Estimated by a model fitted to DFT

compound  method  remark  work of separation W$_{sep}$ [J m⁻²]
Rh(110)/NbPd$_{3}$(112) stack  ML-estimated r2SCAN+rVV10  -  4.35
YRh$_{2}$(110)/Sc$_{3}$InN(110) stack  ML-estimated r2SCAN+rVV10  -  3.22
Zr$_{5}$Si$_{3}$(10$\bar{1}$0)/Na$_{2}$S$_{5}$(110) stack  ML-estimated r2SCAN+rVV10  this method failed a lab check: work of separation  3.58
Nb(110) on KCl(001) (rock salt structure)  ML-estimated r2SCAN+rVV10  this method failed a lab check: a work of adhesion's change between two substrates  0.41
Cr$_{2}$AlC(0001)/Nb$_{5}$Ge$_{3}$(101) stack  ML-estimated r2SCAN+rVV10  -  4.71
P63/mcm Ti5Si3(10-10) on Pm-3n W(100)  ML-estimated r2SCAN+rVV10  -  5.24
R-3m Bi2Se3(0001) on Fm-3m AgBr(111)  ML-estimated r2SCAN+rVV10  -  0.44
Fm-3m ErSb(100) on I4/mmm Cs2HgO2(101)  ML-estimated r2SCAN+rVV10  this method failed a lab check: work of separation  0.44
NbAs$_{2}$(001)/Hf$_{3}$AlN(001) stack  ML-estimated r2SCAN+rVV10  -  3.26
WSi$_{2}$(110)/Ni$_{2}$B(101) stack  ML-estimated r2SCAN+rVV10  -  4.25
YbPd(110)/KErS$_{2}$(0001) stack  ML-estimated r2SCAN+rVV10  this method failed a lab check: work of separation  0.35
Pmn21 Ag3PS4(100) on R-3m BaTiF6(11-20)  ML-estimated r2SCAN+rVV10  -  0.21
TaB(010)/La$_{10}$Si$_{8}$O$_{3}$(10$\bar{1}$0) stack  ML-estimated r2SCAN+rVV10  -  3.42
Pnma TiSi(110) on I-42m Zr3GeO8(001)  ML-estimated r2SCAN+rVV10  this method failed a lab check: work of separation  1.63
ScPt(110)/ZnTe(110) stack  ML-estimated r2SCAN+rVV10  this method failed a lab check: work of separation  1.14
R-3c Zr3O(0001) on Im-3m Ta(110)  ML-estimated r2SCAN+rVV10  -  4.57
NaTaO$_{3}$(001) with an AgMg(110) overlayer  ML-estimated r2SCAN+rVV10  this method failed a lab check: a work of adhesion's change between two substrates  1
TaB$_{2}$(10$\bar{1}$2)/LaGa$_{2}$(10$\bar{1}$2) stack  ML-estimated r2SCAN+rVV10  -  2.79
BaNbO$_{3}$(110)/TaTe$_{2}$(20$\bar{1}$) stack  ML-estimated r2SCAN+rVV10  -  0.81
CsCl(110)/InN(11$\bar{2}$0) stack  ML-estimated r2SCAN+rVV10  -  0.42
PtSb(10$\bar{1}$1)/HgCdTe$_{2}$(001) [zincblende (100)] stack  ML-estimated r2SCAN+rVV10  this method failed a lab check: work of separation  0.87
Mo$_{2}$GaC(0001)/LaCd(111) stack  ML-estimated r2SCAN+rVV10  -  2.97
t-ZrO$_{2}$(001)/BaTiF$_{6}$(11$\bar{2}$0) stack  ML-estimated r2SCAN+rVV10  -  0.82
Fm-3m Al(100) on R-3 Mo3Te4(11-20)  ML-estimated r2SCAN+rVV10  -  0.72
Pm-3m YZn(100) on Pm-3m TmTl(111)  ML-estimated r2SCAN+rVV10  -  2.29
YGe$_{3}$(001)/Ge$_{4}$As$_{2}$Te$_{7}$(0001) stack  ML-estimated r2SCAN+rVV10  this method failed a lab check: work of separation  0.77
Pt$_{2}$Si(101)/Ru(10$\bar{1}$0) stack  ML-estimated r2SCAN+rVV10  -  3.65
PdCoO$_{2}$(01$\bar{1}$2)/KCl(110) stack  ML-estimated r2SCAN+rVV10  this method failed a lab check: work of separation  0.76
P-6m2 ZrTe(11-20) on Fm-3m YP(100)  ML-estimated r2SCAN+rVV10  -  1.13
Pd$_{3}$Sn(100)/Ba$_{3}$As$_{2}$O$_{8}$(01$\bar{1}$5) stack  ML-estimated r2SCAN+rVV10  this method failed a lab check: work of separation  1.01
AgBr(111)/Be$_{2}$C(111) stack  ML-estimated r2SCAN+rVV10  -  0.69
Fe$_{3}$Al(100)/Ge(100) stack  ML-estimated r2SCAN+rVV10  this method failed a lab check: work of separation  3.33